Surrogate-model predictions for materials that may not exist (not first-principles results)

At the ML-r2SCAN with HSE06's shift level, As₃₂Sb₁₀Se₅₈ glass (remark: a learned potential made the glass; this method failed a lab check) shows an estimated optical gap E_opt from Tauc extrapolation of 1.49 eV. At the ML-r2SCAN with HSE06's shift level, Hf₀.₄₅Al₀.₃₅Ba₀.₂O₁.₀₈₃N₀.₃₆₁ glass (remark: a learned potential made the glass; this method failed a lab check) shows an estimated optical gap E_opt from Tauc extrapolation of 3.97 eV. At the ML-r2SCAN with HSE06's shift level, 42B₂O₃-37La₂O₃-21Al₂O₃ glass (mol%) (remark: a learned potential made the glass; this method failed a lab check) shows an estimated optical gap E_opt from Tauc extrapolation of 6.25 eV. At the ML-r2SCAN with HSE06's shift level, amorphous Sn53S24Si16Zn7 oxide (remark: a learned potential made the glass; this method failed a lab check) shows an estimated optical gap E_opt from Tauc extrapolation of 3.40 eV. According to ML-r2SCAN with HSE06's shift, Si₀.₆₉Hf₀.₂₆Ca₀.₀₅O₀.₆N₀.₉ glass (remark: a learned potential made the glass; this method failed a lab check) has an estimated optical gap E_opt from Tauc extrapolation of 3.99 eV. At the ML-r2SCAN with HSE06's shift level, As₃₅Sb₈Zn₅₇ glass (remark: a learned potential made the glass; this method failed a lab check) shows an estimated optical gap E_opt from Tauc extrapolation of 1.01 eV. According to ML-r2SCAN with HSE06's shift, amorphous Si46Sr27Zr20Al7 oxynitride with 23% N (remark: a learned potential made the glass; this method failed a lab check) has an estimated optical gap E_opt from Tauc extrapolation of 4.27 eV. At the ML-r2SCAN with HSE06's shift level, amorphous Si50P31Al19 oxide (remark: a learned potential made the glass; this method failed a lab check) shows an estimated optical gap E_opt from Tauc extrapolation of 7.45 eV. According to ML-r2SCAN with HSE06's shift, As₁₆Ge₈Se₇₆ glass (remark: a learned potential made the glass; this method failed a lab check) has an estimated optical gap E_opt from Tauc extrapolation of 1.63 eV. At the ML-r2SCAN with HSE06's shift level, amorphous Ge20Te73Se7 (remark: a learned potential made the glass; this method failed a lab check) shows an estimated optical gap E_opt from Tauc extrapolation of 0.66 eV. At the ML-r2SCAN with HSE06's shift level, 47SnO₂-33GeO₂-20WO₃ glass (mol%) (remark: a learned potential made the glass; this method failed a lab check) shows an estimated optical gap E_opt from Tauc extrapolation of 3.68 eV. According to ML-r2SCAN with HSE06's shift, Ge₂₂Se₄₅Te₃₃ glass (remark: a learned potential made the glass; this method failed a lab check) has an estimated optical gap E_opt from Tauc extrapolation of 1.09 eV. At the ML-r2SCAN with HSE06's shift level, Sn₃₇Si₂₂Te₄₁ glass (remark: a learned potential made the glass; this method failed a lab check) shows an estimated optical gap E_opt from Tauc extrapolation of 0.45 eV. According to ML-r2SCAN with HSE06's shift, 35.1Y₂O₃-64.9TiO₂ glass (mol%) (remark: a learned potential made the glass; this method failed a lab check) has an estimated optical gap E_opt from Tauc extrapolation of 4.42 eV. According to ML-r2SCAN with HSE06's shift, amorphous Ta36Nb33Zr31 oxide (remark: a learned potential made the glass; this method failed a lab check) has an estimated optical gap E_opt from Tauc extrapolation of 4.41 eV. At the ML-r2SCAN with HSE06's shift level, Ca$_{0.58}$Si$_{0.27}$Al$_{0.15}$O$_{1.05}$N$_{0.2}$ glass (remark: a learned potential made the glass; this method failed a lab check) shows an estimated optical gap E_opt from Tauc extrapolation of 4.71 eV. According to ML-r2SCAN with HSE06's shift, Si₆₁Ga₁₁Te₁₉Se₉ glass (remark: a learned potential made the glass; this method failed a lab check) has an estimated optical gap E_opt from Tauc extrapolation of 1.06 eV. At the ML-r2SCAN with HSE06's shift level, amorphous Ge74Ca26 oxide (remark: a learned potential made the glass; this method failed a lab check) shows an estimated optical gap E_opt from Tauc extrapolation of 4.43 eV. At the ML-r2SCAN with HSE06's shift level, Sb₁₉La₁₁Te₅₆Se₁₄ glass (remark: a learned potential made the glass; this method failed a lab check) shows an estimated optical gap E_opt from Tauc extrapolation of 0.84 eV. At the ML-r2SCAN with HSE06's shift level, amorphous Si64B29Ti7 oxide (remark: a learned potential made the glass; this method failed a lab check) shows an estimated optical gap E_opt from Tauc extrapolation of 5.32 eV. According to ML-r2SCAN with HSE06's shift, 77.2HfO₂-14Ta₂O₅-5.8ZrO₂-2.9Al₂O₃ glass (mol%) (remark: a learned potential made the glass; this method failed a lab check) has an estimated optical gap E_opt from Tauc extrapolation of 4.97 eV. According to ML-r2SCAN with HSE06's shift, 69WO₃-31TiO₂ glass (mol%) (remark: a learned potential made the glass; this method failed a lab check) has an estimated optical gap E_opt from Tauc extrapolation of 4.03 eV. At the ML-r2SCAN with HSE06's shift level, 70.1TeO₂-23.4Nb₂O₅-6.5Ta₂O₅ glass (mol%) (remark: a learned potential made the glass; this method failed a lab check) shows an estimated optical gap E_opt from Tauc extrapolation of 3.68 eV. According to ML-r2SCAN with HSE06's shift, amorphous Si73Ca27 oxynitride with 14% N (remark: a learned potential made the glass; this method failed a lab check) has an estimated optical gap E_opt from Tauc extrapolation of 5.91 eV. According to ML-r2SCAN with HSE06's shift, Sb₅₁Ge₁₆Se₃₃ glass (remark: a learned potential made the glass; this method failed a lab check) has an estimated optical gap E_opt from Tauc extrapolation of 0.40 eV. At the ML-r2SCAN with HSE06's shift level, As₃₁Sb₄₈Te₂₁ glass (remark: a learned potential made the glass; this method failed a lab check) shows an estimated optical gap E_opt from Tauc extrapolation of 0.32 eV. At the ML-r2SCAN with HSE06's shift level, 32Nb₂O₅-28Lu₂O₃-40SiO₂ glass (mol%) (remark: a learned potential made the glass; this method failed a lab check) shows an estimated optical gap E_opt from Tauc extrapolation of 4.51 eV. According to ML-r2SCAN with HSE06's shift, Al₀.₆₈B₀.₂₂Si₀.₁O₀.₈₄₁N₀.₄₇₃ glass (remark: a learned potential made the glass; this method failed a lab check) has an estimated optical gap E_opt from Tauc extrapolation of 5.05 eV. According to ML-r2SCAN with HSE06's shift, 62.6Ga₂O₃-26HfO₂-11.4TiO₂ glass (mol%) (remark: a learned potential made the glass; this method failed a lab check) has an estimated optical gap E_opt from Tauc extrapolation of 4.11 eV. According to ML-r2SCAN with HSE06's shift, 70Ta₂O₅-23Al₂O₃-7B₂O₃ glass (mol%) (remark: a learned potential made the glass; this method failed a lab check) has an estimated optical gap E_opt from Tauc extrapolation of 4.78 eV. According to ML-r2SCAN with HSE06's shift, 72.1SiO₂-12.2B₂O₃-11.6MgO-4.1Al₂O₃ glass (mol%) (remark: a learned potential made the glass; this method failed a lab check) has an estimated optical gap E_opt from Tauc extrapolation of 7.22 eV. According to ML-r2SCAN with HSE06's shift, 88.9ZrO₂-11.1Al₂O₃ glass (mol%) (remark: a learned potential made the glass; this method failed a lab check) has an estimated optical gap E_opt from Tauc extrapolation of 5.18 eV.